Calculated results with some random noise added

Compound & System & Method & Complex binding energy, Sr_Hf(-2) + Y_Hf(-1) → Sr_Hf–Y_Hf(-3) [eV] \\
\hline
ferroelectric orthorhombic HfO2 & first-neighbour pair formed by one Y atom in place of a host Hf atom and one Sr atom in place of a host Hf atom & approximate HSE06 & -0.53 \\